Q: What does ML-r2SCAN give for crystalline PdHfN2 on an amorphous HfSiO4 substrate (remark: a learned potential made the glass)?
A: The unrelaxed work of separation is 1.39 J m-2.

Task: estimate the ML-r2SCAN result for W3Re on amorphous HfSiO4 (remark: a learned potential made the glass).
Answer: unrelaxed work of separation 1.85 J m-2